Surrogate-model predictions

Task: estimate the ML-r2SCAN+rVV10 result for P4/mmm CoPt(101) on Fm-3m Rb2SnCl6(111) (remark: this method failed a lab check: work of separation).
Answer: ideal work of separation (W_sep) 0.54 J m-2

Q: What does ML-r2SCAN+rVV10 give for F-43m ZnTe(110) on Cmcm Gd3NbO7(100)?
A: The ideal work of separation (W_sep) is 0.94 J m-2.

Task: estimate the ML-r2SCAN+rVV10 result for Cmcm VB(010) on Fm-3m GdSb(100).
Answer: ideal work of separation (W_sep) 2.7 J m-2

Task: estimate the ML-r2SCAN+rVV10 result for a film of CuAl(001) (C2/m) on LaScO₃(001) (Pnma) (remark: this method failed a lab check: work of separation).
Answer: ideal work of separation (W_sep) 1.61 J m-2

Q: What does ML-r2SCAN+rVV10 give for a film of LaNi₂(100) (Fd3̄m) on TiGa₃(112) (I4/mmm)?
A: The ideal work of separation (W_sep) is 2.99 J m-2.

Q: What does ML-r2SCAN+rVV10 give for a film of LaMg₂(110) (Fd3̄m) on Nb₃Ge(110) (Pm3̄n)?
A: The ideal work of separation (W_sep) is 2.66 J m-2.

Task: estimate the ML-r2SCAN+rVV10 result for Si₂N₂O(010) with a Co(0001) overlayer (remark: this method failed its lab check).
Answer: separation work 2.46 J m-2

Task: estimate the ML-r2SCAN+rVV10 result for a film of Cr₃Si(100) (Pm3̄n) on IrO₂(101) (P4₂/mnm).
Answer: ideal work of separation (W_sep) 4.14 J m-2

Q: What does ML-r2SCAN+rVV10 give for a film of Zr₅Ge₃(0001) (P6₃/mcm) on Pt(111) (Fm3̄m)?
A: The ideal work of separation (W_sep) is 4.7 J m-2.

Q: What does ML-r2SCAN+rVV10 give for a film of Mg(0001) (P6₃/mmc) on MnIr(101) (P4/mmm)?
A: The ideal work of separation (W_sep) is 2.77 J m-2.

Task: estimate the ML-r2SCAN+rVV10 result for Ti₅Si₃(101̄0) with a K(110) overlayer (remark: this method has passed no lab check, and failed one on pairs that react).
Answer: separation work 1.13 J m-2

Q: What does ML-r2SCAN+rVV10 give for a film of AlInN₂(100) (Pmc2₁) [wurtzite (11-20)] on BiFeO₃(112̄0) (R3c)?
A: The ideal work of separation (W_sep) is 3.19 J m-2.

Q: What does ML-r2SCAN+rVV10 give for a film of NbN(101̄0) (P6̄m2) on CaCl₂(100) (Pnnm) (remark: this method failed a lab check: work of separation)?
A: The ideal work of separation (W_sep) is 0.19 J m-2.

Q: What does ML-r2SCAN+rVV10 give for a film of CrO₂(101) (P4₂/mnm) on NbAs₂(001) (C2/m)?
A: The ideal work of separation (W_sep) is 2.67 J m-2.

Q: What does ML-r2SCAN+rVV10 give for a film of Sr(101̄0) (P6₃/mmc) on Nb₄AlC₃(0001) (P6₃/mmc)?
A: The ideal work of separation (W_sep) is 1.89 J m-2.

Task: estimate the ML-r2SCAN+rVV10 result for a film of HfO₂(101̄) (P2₁/c) on RbBr(100) (Fm3̄m).
Answer: ideal work of separation (W_sep) 0.42 J m-2

Q: What does ML-r2SCAN+rVV10 give for a film of CoSi(110) (P2₁3) on Hf(101̄1) (P6₃/mmc)?
A: The ideal work of separation (W_sep) is 4.14 J m-2.

Task: estimate the ML-r2SCAN+rVV10 result for TaSi₂(112̄1) with an Os(0001) overlayer (remark: this method has passed no lab check, and failed one on pairs that react).
Answer: separation work 5.09 J m-2

Q: What does ML-r2SCAN+rVV10 give for Pnma Ni3B(010) on I-42d CuAlSe2(101) (remark: this method failed a lab check: work of separation)?
A: The ideal work of separation (W_sep) is 2.41 J m-2.

Task: estimate the ML-r2SCAN+rVV10 result for a film of SrCN₂(011̄2) (R3̄m) on Ba₂ZnO₃(001) (C2/c).
Answer: ideal work of separation (W_sep) 0.88 J m-2

Task: estimate the ML-r2SCAN+rVV10 result for Pnma NiGe(001) on P42/mnm Ti2N(110).
Answer: ideal work of separation (W_sep) 4.12 J m-2

Task: estimate the ML-r2SCAN+rVV10 result for a film of ScPd₃(111) (Pm3̄m) on In(110) (I4/mmm).
Answer: ideal work of separation (W_sep) 2.45 J m-2

Q: What does ML-r2SCAN+rVV10 give for P4/mmm CuAu(101) on Fm-3m Au(110)?
A: The ideal work of separation (W_sep) is 2.41 J m-2.

Q: What does ML-r2SCAN+rVV10 give for a film of Ni₃N(0001) (P6₃22) on Ta₂AlC(0001) (P6₃/mmc)?
A: The ideal work of separation (W_sep) is 5.77 J m-2.